Estimates, from a fitted model

# ML-estimated fundamental band gap [eV]
Cs0.96Rb0.04DyCdO3 3.66
LiC2N3 5.27
Ta0.08V0.92Zn2N3 2.15
RbInSnSe4 2.02
K3GaP2 1.48
LiAuBr4 1.73
KBeSb 1.39
Ca2FeTeO6 (P21/c, monoclinic) 2.33